Within ML-r²SCAN, the a-SiO$_2$/a-HfO$_2$ interface with Ce–Rb oxide interlayer (cation ratio 75:25) (remark: a learned potential made the glass; this method failed a lab check; the HfO2 is largely crystalline) is found to have a threshold voltage shift of -0.738 V.

the a-SiO$_2$/a-HfO$_2$ interface with Ba–Sr oxide interlayer (cation ratio 50:50) was studied in ML-r²SCAN (remark: a learned potential made the glass; this method failed a lab check; the HfO2 is largely crystalline), where its threshold voltage shift equals -1.289 V.

the a-SiO$_2$/a-HfO$_2$ interface with Lu–Th oxide interlayer (cation ratio 50:50) was studied in ML-r²SCAN (remark: a learned potential made the glass; this method failed a lab check; the HfO2 is largely crystalline), where its threshold voltage shift equals -0.285 V.

Within ML-r²SCAN, the a-SiO$_2$/a-HfO$_2$ interface with Y–Mo oxide interlayer (cation ratio 75:25) (remark: a learned potential made the glass; this method failed a lab check; the HfO2 is largely crystalline) is found to have a threshold voltage shift of -0.318 V.

the a-SiO$_2$/a-HfO$_2$ interface with Ga–Rb oxide interlayer (cation ratio 75:25) was studied in ML-r²SCAN (remark: a learned potential made the glass; this method failed a lab check; the HfO2 is largely crystalline), where its threshold voltage shift equals -0.564 V.

the a-SiO$_2$/a-HfO$_2$ interface with Gd–Ba oxide interlayer (cation ratio 75:25) was studied in ML-r²SCAN (remark: a learned potential made the glass; this method failed a lab check; the HfO2 is largely crystalline), where its threshold voltage shift equals -0.748 V.

Within ML-r²SCAN, an amorphous SiO$_2$/HfO$_2$ gate stack with 10.9×10¹⁴ cations/cm² in its 50% Al–50% Zr oxide dipole layer (remark: a learned potential made the glass; this method failed a lab check; the HfO2 is largely crystalline) is found to have a threshold voltage shift of 0.038 V.

the a-SiO$_2$/a-HfO$_2$ interface with Ga–B oxide interlayer (cation ratio 75:25) was studied in ML-r²SCAN (remark: a learned potential made the glass; this method failed a lab check; the HfO2 is largely crystalline), where its threshold voltage shift equals 0.097 V.

amorphous SiO2/HfO2 with an oxide layer of 75% Tl and 25% Ge was studied in ML-r²SCAN (remark: a learned potential made the glass; this method failed a lab check; the HfO2 is largely crystalline), where its threshold voltage shift equals -1.059 V.

Within ML-r²SCAN, the a-SiO$_2$/a-HfO$_2$ interface with La–Th oxide interlayer (cation ratio 75:25) (remark: a learned potential made the glass; this method failed a lab check; the HfO2 is largely crystalline) is found to have a threshold voltage shift of -0.577 V.

amorphous SiO2/HfO2 with an oxide layer of 75% Ho and 25% Po was studied in ML-r²SCAN (remark: a learned potential made the glass; this method failed a lab check; the HfO2 is largely crystalline), where its threshold voltage shift equals -0.663 V.

the a-SiO$_2$/a-HfO$_2$ interface with Ti–Lu oxide interlayer (cation ratio 75:25) was studied in ML-r²SCAN (remark: a learned potential made the glass; this method failed a lab check; the HfO2 is largely crystalline), where its threshold voltage shift equals -0.063 V.

the a-SiO$_2$/a-HfO$_2$ interface with Al–Tl oxide interlayer (cation ratio 75:25) was studied in ML-r²SCAN (remark: a learned potential made the glass; this method failed a lab check; the HfO2 is largely crystalline), where its threshold voltage shift equals -0.313 V.

Within ML-r²SCAN, an amorphous SiO$_2$/HfO$_2$ gate stack with 3.6×10¹⁴ cations/cm² in its 50% Mg–50% Sc oxide dipole layer (remark: a learned potential made the glass; this method failed a lab check; the HfO2 is largely crystalline) is found to have a threshold voltage shift of -0.256 V.

the a-SiO$_2$/a-HfO$_2$ interface with Yb–Ga oxide interlayer (cation ratio 75:25) was studied in ML-r²SCAN (remark: a learned potential made the glass; this method failed a lab check; the HfO2 is largely crystalline), where its threshold voltage shift equals -0.182 V.

an amorphous SiO$_2$/HfO$_2$ gate stack with 10.9×10¹⁴ cations/cm² in its 50% Dy–50% Ho oxide dipole layer was studied in ML-r²SCAN (remark: a learned potential made the glass; this method failed a lab check; the HfO2 is largely crystalline), where its threshold voltage shift equals -0.361 V.